Estimates from a network trained on simulations for possibly hypothetical materials.

Calculations on Zn7NiO8 (space group R3m) (at 300 K) with ML-r²SCAN+U+rVV10 yield a frequency below which phonons contribute 90% of κL of 152 cm^-1.
With ML-r²SCAN+U, we obtain for pyrochlore Hg2Mn2SF6 a sound velocity vT (shear mode) of 1.94 km/s.